Estimates, from a fitted model

For each compound: ML-estimated bandgap [eV]; ML-estimated thermal conductivity [W m⁻¹ K⁻¹]; ML-estimated volume modulus [GPa]; ML-estimated Hill shear modulus [gigapascals]; ML-estimated volume per atom [Å^3]
AgAsSe4Zn is 1.5 0.75 33.7 16.9 24
Cr2Te0.95W0.05O6 is 2.5 16 206 116 10.4
La0.7Nd0.3As is 0.44 1.9 79 41.6 28
tin(II) bromide iodide is 2.9 0.65 18.5 8.7 34
KErGeSe4 is 2.2 1.0 24.7 13.4 28
NdOSbSe2 is 0.9 1.5 61 27.6 23
Si0.8Ni0.2S is 1.2 2.8 60 33.3 18.8
Au4K3O24Sm11 is 2.7 1.7 126 58 14.7
Ge4In5KNa4Se18 is 2.4 0.9 20.8 10.0 29
O4PtTi is 1.9 12 233 92 10.7
H3MgNO7Si is 5.1 1.9 39.4 23.5 10.1
K0.76Rb0.04Fe1.6Se2 is 0.60 1.8 21.6 10.9 24
CsErSe4 is 1.7 0.8 32.0 16.5 30
C4CoCsO4 is 4.0 3.0 24.1 10.9 19.9
NaInSi3Se8 is 2.5 0.73 25.5 12.8 26
Ag2BaO4Sn is 2.1 1.6 76 24.7 16.6